Machine-learning estimates, not calculations

| compound | symmetry | case | theory | result |
|---|---|---|---|---|
| β-Si3N4 | - | P on Si's site next to Sn on Si's site | ML-estimated HSE06 | stabilization energy of the pair in P_Si(-1) + Sn_Si(-2) → P_Si–Sn_Si(-3) -0.05 eV |
| rutile GeO2 | P42/mnm | F on the O site next to Na replacing a Ge atom | ML-estimated HSE06 | defect-pair binding energy for F_O(+1) + Na_Ge(+1) → F_O–Na_Ge(+2) 0.73 eV |
| 4H-SiC | - | Al substituting for Si next to an As atom occupying a C site | surrogate HSE06 | binding energy of the neutral pair 3.51 eV |
| wurtzite GaN | P63mc | Be_Ga-Ga_i pair | ML-predicted HSE06 | charge-conserving binding energy for Be_Ga(-1) + Ga_i(+1) → Be_Ga–Ga_i(0) 2.3 eV |
| α-quartz SiO2 | - | F_O-Li_i complex | surrogate HSE06 | fixed-charge binding energy (q = 0) 1.76 eV |
| bixbyite In2O3 | - | W_In-Li_i complex | ML-HSE06 | complex binding energy, W_In(+3) + Li_i(+1) + e⁻ → W_In–Li_i(+3) -0.66 eV |
| β-Ga2O3 | - | first-neighbour pair formed by the Ga vacancy and the Se-on-O substitution | ML-estimated HSE06 | binding energy, neutral complex from neutral partners 4.18 eV |
| sapphire (Al2O3) | - | substitutional La on the Al site and the B_Al substitutional defect side by side | ML-estimated HSE06 | neutral complex dissociation energy 0.63 eV |
| InGaZnO4 | P2/m | substitutional Mg on the Zn site as a nearest neighbour of Be substituting for Zn, an ordered alloy | ML-estimated HSE06 | energy gain upon Be_Zn(0) + Mg_Zn(0) → Be_Zn–Mg_Zn(0) 0.03 eV |
| diamond-cubic Ge | - | Zn_Ge-Mn_i pair | ML-estimated HSE06 | neutral complex dissociation energy 2.32 eV |
| monoclinic HfO2 | - | substitutional Nb on the Hf site adjacent to Ta on the Hf sublattice | ML-predicted HSE06 | binding energy of the pair in charge state -1 0.14 eV |
| wurtzite ZnO | - | first-neighbour pair formed by N at an interstitial site and Mg at a site normally held by Zn | ML-HSE06 | binding energy (positive if they attract) (Mg_Zn(0) + N_i(+1) → Mg_Zn–N_i(+1)) 0.17 eV |